Q: What does ML-r²SCAN shifted to the HSE06 gap give for Cs$_4$K$_2$Na$_3$Sn$_3$F$_{18}$ [C2, monoclinic]?
A: The ideal solar cell efficiency η (thickness L = 0.5 μm, direct absorption) is 1 %.

Q: What does ML-r²SCAN+rVV10 shifted to the HSE06 gap give for Ti$_6$H$_{14}$Cl$_2$Na$_2$O$_9$S$_2$ [P$\bar{1}$, triclinic]?
A: The ideal solar cell efficiency η (thickness L = 0.5 μm, direct absorption) is 6 %.

Task: estimate the ML-r²SCAN shifted to the HSE06 gap result for Hf(OH)Br [Pnma, orthorhombic].
Answer: ideal solar cell efficiency η (thickness L = 0.5 μm, direct absorption) 0 %

Q: What does ML-r²SCAN+rVV10 shifted to the HSE06 gap give for Rb$_2$AgZnCl$_5$ [Cmc2$_1$, orthorhombic]?
A: The ideal solar cell efficiency η (thickness L = 0.5 μm, direct absorption) is 0 %.

Q: What does ML-r²SCAN shifted to the HSE06 gap give for NaCrSnPt$_3$F$_{18}$ [P6$_3$/mmc, hexagonal]?
A: The ideal solar cell efficiency η (thickness L = 0.5 μm, direct absorption) is 3 %.

Q: What does ML-r²SCAN+rVV10 shifted to the HSE06 gap give for C14H17NO3 [Cc]?
A: The ideal solar cell efficiency η (thickness L = 0.5 μm, direct absorption) is 0 %.

Q: What does ML-r²SCAN+U shifted to the HSE06 gap give for Na$_3$UMn$_2$F$_{14}$ [P$\bar{1}$, triclinic]?
A: The ideal solar cell efficiency η (thickness L = 0.5 μm, direct absorption) is 4 %.

Q: What does ML-r²SCAN+rVV10 shifted to the HSE06 gap give for AlRhSe3 [Pnma]?
A: The ideal solar cell efficiency η (thickness L = 0.5 μm, direct absorption) is 16 %.

Task: estimate the ML-r²SCAN shifted to the HSE06 gap result for Li$_4$OAt$_2$ [I4/mmm, tetragonal].
Answer: ideal solar cell efficiency η (thickness L = 0.5 μm, direct absorption) 0 %

Q: What does ML-r²SCAN+rVV10 shifted to the HSE06 gap give for YPuRhBr$_2$Cl$_8$ [P$\bar{4}$m2, tetragonal]?
A: The ideal solar cell efficiency η (thickness L = 0.5 μm, direct absorption) is 22 %.

Q: What does ML-r²SCAN shifted to the HSE06 gap give for Ag2GaS4Tb [No. 6]?
A: The ideal solar cell efficiency η (thickness L = 0.5 μm, direct absorption) is 16 %.

Q: What does ML-r²SCAN shifted to the HSE06 gap+SOC give for SnTeS [F-43m]?
A: The ideal solar cell efficiency η (thickness L = 0.5 μm, direct absorption) is 7 %.

Task: estimate the ML-r²SCAN shifted to the HSE06 gap result for RbBa$_3$SbO$_6$ [R$\bar{3}$c, rhombohedral].
Answer: ideal solar cell efficiency η (thickness L = 0.5 μm, direct absorption) 0 %

Task: estimate the ML-r²SCAN shifted to the HSE06 gap result for cobalt dioxide (CoO$_2$) [Ia$\bar{3}$, cubic].
Answer: ideal solar cell efficiency η (thickness L = 0.5 μm, direct absorption) 14 %

Q: What does ML-r²SCAN shifted to the HSE06 gap give for SnSF$_2$ [C222$_1$, orthorhombic]?
A: The ideal solar cell efficiency η (thickness L = 0.5 μm, direct absorption) is 5 %.

Task: estimate the ML-r²SCAN+rVV10 shifted to the HSE06 gap result for Rb$_2$AgBaCl$_5$ [Cmc2$_1$, orthorhombic].
Answer: ideal solar cell efficiency η (thickness L = 0.5 μm, direct absorption) 0 %

Q: What does ML-r²SCAN+rVV10 shifted to the HSE06 gap give for (C$_6$H$_{10}$O$_4$N$_2$)F$_2$ [R3, rhombohedral]?
A: The ideal solar cell efficiency η (thickness L = 0.5 μm, direct absorption) is 0 %.

Q: What does ML-r²SCAN+rVV10 shifted to the HSE06 gap give for Tl$_3$PbS$_3$ [P2$_1$/c, monoclinic]?
A: The ideal solar cell efficiency η (thickness L = 0.5 μm, direct absorption) is 25 %.

Q: What does ML-r²SCAN+rVV10 shifted to the HSE06 gap give for BaGdAlS$_4$ [P2$_1$/m, monoclinic]?
A: The ideal solar cell efficiency η (thickness L = 0.5 μm, direct absorption) is 2 %.

Task: estimate the ML-r²SCAN+U shifted to the HSE06 gap result for NaInF$_4$ [P4/mmm, tetragonal].
Answer: ideal solar cell efficiency η (thickness L = 0.5 μm, direct absorption) 0 %

Q: What does ML-r²SCAN+U shifted to the HSE06 gap give for RbCrF$_4$ [P4/mmm, tetragonal]?
A: The ideal solar cell efficiency η (thickness L = 0.5 μm, direct absorption) is 0 %.

Task: estimate the ML-r²SCAN+rVV10 shifted to the HSE06 gap result for CaIn$_2$S$_6$ [Cmce, orthorhombic].
Answer: ideal solar cell efficiency η (thickness L = 0.5 μm, direct absorption) 8 %

Task: estimate the ML-r²SCAN+rVV10 shifted to the HSE06 gap result for La6TcCl10 [P1].
Answer: ideal solar cell efficiency η (thickness L = 0.5 μm, direct absorption) 14 %

Q: What does ML-r²SCAN+U shifted to the HSE06 gap give for Ca$_3$FeRhSe$_6$ [R$\bar{3}$c, rhombohedral]?
A: The ideal solar cell efficiency η (thickness L = 0.5 μm, direct absorption) is 28 %.